Machine-learned estimates follow: all values approximate what the named method would give, and none is a calculation or measurement. Some random noise has been added.

System: the TiN(001)/NiGe(210) junction incorporating 7.0 atoms of N per square nanometre (remark: not checked against measurements); functional: ML-predicted r²SCAN; relaxed film-substrate work of separation: 1.3 J/m^2.
Within the ML-predicted HSE approximation, the binding energy of the complex (positive if bound) for neutral defects for a vacancy of Si next to Te on C's site in 3C-SiC (F-43m) takes the value 7.6 eV.
With exchange and correlation described by ML-predicted r²SCAN, the dopant segregation energy (positive if the dopant prefers the semiconductor interior to every interface site) for the WNi₄/Si(001) interface with a substitutional As atom (remark: an idealized interface) is -0.6 eV.
The predicted interstitial detachment energy (cost of moving the added interstitial far from the cluster, all species neutral) for the defect in Si made by adding B at an interstitial site to the N2V complex, using ML-predicted HSE, is 3.3 eV.
With ML-predicted HSE, the complex binding energy (positive = bound) for neutral pair from neutral constituents for a vacancy of O next to Cd on Sr's site in tetragonal SrTiO3 (I4/mcm) is 0.5 eV.
The work of separation (relaxed, with the impurity staying on whichever surface gives the lower energy) for the Ta(110)/HfC(001) junction incorporating 7.5 atoms/nm² of N (remark: not checked against measurements), according to ML-predicted r²SCAN, is 1.9 J/m^2.
The ML-predicted HSE result for the complex binding energy (neutral defects, > 0 is attractive) of As on O's site next to Pd on In's site in bixbyite In2O3 (Ia-3) is 0.2 eV.
System: a film of Os(0001) on ε-TaN-type TaN(101̄1) with Cl at a dose of 5.4e14 cm^-2 at the interface (remark: this method has passed no lab check, and failed one on pairs that react); functional: ML-predicted r2SCAN+rVV10; work of adhesion (energy per area to part the interface into relaxed surfaces, leaving the impurity where the energy is lower): 0.4 J/m^2.
Property: relaxed work of separation (impurity left on the energetically preferred surface); system: Co(0001) bonded to WO₃(001) with B at an areal density of 5.5 nm^-2 in between (remark: this method failed a lab check: a work of adhesion's change between two substrates); ML-predicted r2SCAN+rVV10 value: 1.27 J/m^2.
Here the total binding energy (neutral cluster relative to all its separate neutral parts, positive if bound) for the vacancy-centred Si2In2V cluster in Ge is given by ML-predicted HSE as 2.4 eV.
For a system consisting of the Cu(111)/MoO₃(100) interface after the addition of an amount of B equivalent to 0.20 ML (remark: not checked against measurements), the ML-predicted r²SCAN film-substrate work of separation (including relaxation, with the impurity remaining on the surface where it is more stable) is 1.43 J/m^2.
With exchange and correlation described by ML-predicted HSE, the binding energy of the complex (neutral pair from neutral constituents, > 0 is attractive) for the Zr_i-Co_i complex in Si (elemental silicon) is about 1.6 eV.
Modelling an interstitial Pd atom next to Sr incorporated on the Si sublattice in 3C-carborundum (F-43m) with ML-predicted HSE, one finds that the association energy (> 0 is attractive) for neutral pair from neutral constituents is 2.44 eV.
Going by ML-predicted r2SCAN+rVV10, the relaxed work of separation (cost per unit area of detaching the film, with the impurity on the more favourable face) for Pd(111) on Ta₂C(011̄2) with 13.3 atoms of H per square nanometre trapped beneath the film (remark: this method has passed no lab check, and failed one on pairs that react) should be about 3.57 J/m^2.
According to ML-predicted HSE, the binding energy (positive if they attract) (between neutral defects) for H on O's site next to interstitial S in ZrSiO4 (I41/amd) equals 4.0 eV.
ML-predicted HSE | C on Si's site next to interstitial N in zinc-blende SiGe (F-43m, an ordered alloy) | binding energy (positive if they attract) (between neutral defects) | about 0.7 eV
We consider the interface between Cr(110) and LaScO₃(100) containing 2.2e14 O atoms per square centimetre (remark: not checked against measurements), for which the ML-predicted r²SCAN work of adhesion (energy per area to part the interface into relaxed surfaces, leaving the impurity where the energy is lower) is 1.9 J/m^2.
